Estimates for ideal, clean interfaces

P-3m1 CaMg2As2(10-11) on Pnnm CaCl2(110) was studied in ML-estimated r²SCAN+rVV10, where its interface separation energy equals 0.33 J m-2.
Within ML-estimated r²SCAN+rVV10, MoN(10-10) (P6_3mc) deposited on AgAuF4(100) (I4/mcm) (remark: this method failed a lab check: work of separation) is found to have an interface separation energy of 3.32 J m-2.
Within ML-estimated r²SCAN+rVV10, Ru(0001) (P6_3/mmc) deposited on YPt3(111) (Pm-3m) is found to have an interface separation energy of 4.05 J m-2.
Within ML-estimated r²SCAN+rVV10, TaNi3(100) (Pmmn) deposited on Nb3Au(110) (Pm-3n) is found to have an interface separation energy of 4.51 J m-2.
P4/nmm TaMoN(001) on Pnna GeAsSe(001) was studied in ML-estimated r²SCAN+rVV10 (remark: this method failed a lab check: work of separation), where its interface separation energy equals 0.83 J m-2.
Within ML-estimated r²SCAN+rVV10, MgAu(100) (Pm-3m) deposited on CsCuO(100) (Cmcm) (remark: this method failed a lab check: work of separation) is found to have an interface separation energy of 0.89 J m-2.
Mo5Si3(110) (I4/mcm) deposited on Ta5Si3(110) (I4/mcm) was studied in ML-estimated r²SCAN+rVV10, where its interface separation energy equals 5.87 J m-2.
ZnS(110) (F-43m) deposited on Sr3P2O8(01-12) (R-3m) was studied in ML-estimated r²SCAN+rVV10, where its interface separation energy equals 1.11 J m-2.
Within ML-estimated r²SCAN+rVV10, a film of Na(110) on GaN(11−20) (remark: this method failed its lab check) is found to have a work of interfacial separation per unit area of 0.96 J m-2.
Within ML-estimated r²SCAN+rVV10, a film of Pb(111) on polar orthorhombic hafnia-structured ZrO2(110) (remark: this method failed a lab check: a work of adhesion's change between two substrates) is found to have a work of interfacial separation per unit area of 0.64 J m-2.
Within ML-estimated r²SCAN+rVV10, Ag2F(01-11) (P-3m1) deposited on CoPt(100) (P4/mmm) is found to have an interface separation energy of 2.23 J m-2.
PdHg(110) (P4/mmm) deposited on ZrTe(10-10) (P-6m2) was studied in ML-estimated r²SCAN+rVV10, where its interface separation energy equals 0.84 J m-2.
BaCO3(100) (Pnma) deposited on GaF3(11-20) (R-3c) was studied in ML-estimated r²SCAN+rVV10, where its interface separation energy equals 1 J m-2.
Within ML-estimated r²SCAN+rVV10, C2/m AlNbO4(20-1) on P-3m1 AgScSe2(10-14) is found to have an interface separation energy of 0.93 J m-2.
Within ML-estimated r²SCAN+rVV10, Co2Al9(001) (P2_1/c) deposited on BiSe2(10-1) (C2/m) (remark: this method failed a lab check: work of separation) is found to have an interface separation energy of 1.76 J m-2.
NbN(10-12) (P-6m2) deposited on Ba2In2O5(100) (Ima2) was studied in ML-estimated r²SCAN+rVV10 (remark: this method failed a lab check: work of separation), where its interface separation energy equals 5 J m-2.
Within ML-estimated r²SCAN+rVV10, GdSb(100) (Fm-3m) deposited on OsAs2(101) (Pnnm) (remark: this method failed a lab check: work of separation) is found to have an interface separation energy of 2.02 J m-2.
NdZn(100) (Pm-3m) deposited on Ir4Si5(001) (P2_1/m) was studied in ML-estimated r²SCAN+rVV10, where its interface separation energy equals 3.38 J m-2.
Co2Si(100) (Pnma) deposited on ZrS(001) (P4/nmm) was studied in ML-estimated r²SCAN+rVV10, where its interface separation energy equals 2.96 J m-2.
Within ML-estimated r²SCAN+rVV10, ThGe(100) (Fm-3m) deposited on Ni3P(110) (I-4) is found to have an interface separation energy of 2.62 J m-2.
HfB2(0001) (P6/mmm) deposited on Co2MnSi(111) (Fm-3m) was studied in ML-estimated r²SCAN+rVV10, where its interface separation energy equals 5.09 J m-2.
YB2(10-11) (P6/mmm) deposited on BaHI(001) (P4/nmm) was studied in ML-estimated r²SCAN+rVV10 (remark: this method failed a lab check: work of separation), where its interface separation energy equals 0.57 J m-2.
P-6m2 LiPd(10-11) on Fm-3m KBr(100) was studied in ML-estimated r²SCAN+rVV10 (remark: this method failed a lab check: work of separation), where its interface separation energy equals 0.56 J m-2.
VP(10-10) (P6_3/mmc) deposited on PbSe(100) (Fm-3m) was studied in ML-estimated r²SCAN+rVV10 (remark: this method failed a lab check: work of separation), where its interface separation energy equals 0.76 J m-2.
Co(100) (Fm-3m) deposited on LiTaO3(11-20) (R3c) was studied in ML-estimated r²SCAN+rVV10 (remark: this method failed a lab check: work of separation), where its interface separation energy equals 1.64 J m-2.
I4/mmm Sr3Ti2O7(001) on R-3m NaTmS2(10-14) was studied in ML-estimated r²SCAN+rVV10, where its interface separation energy equals 1.33 J m-2.
TbHg(110) (Pm-3m) deposited on ZrGe(010) (Pnma) was studied in ML-estimated r²SCAN+rVV10, where its interface separation energy equals 2.41 J m-2.
Zr5Te4(100) (I4/m) deposited on GaP(110) (F-43m) was studied in ML-estimated r²SCAN+rVV10 (remark: this method failed a lab check: work of separation), where its interface separation energy equals 0.97 J m-2.
Within ML-estimated r²SCAN+rVV10, Ni(111) (Fm-3m) deposited on CaZnF4(112) (I4_1/a) (remark: this method failed a lab check: work of separation) is found to have an interface separation energy of 0.93 J m-2.
W(100) (Im-3m) deposited on TlInTe2(211) (I4/mcm) was studied in ML-estimated r²SCAN+rVV10 (remark: this method failed a lab check: work of separation), where its interface separation energy equals 2.54 J m-2.
Within ML-estimated r²SCAN+rVV10, MnAl(001) (P4/mmm) deposited on Sr2Sn(001) (Pnma) (remark: this method failed a lab check: work of separation) is found to have an interface separation energy of 1.39 J m-2.
Within ML-estimated r²SCAN+rVV10, Zr(10-10) (P6_3/mmc) deposited on Ti2AlC(0001) (P6_3/mmc) is found to have an interface separation energy of 3.74 J m-2.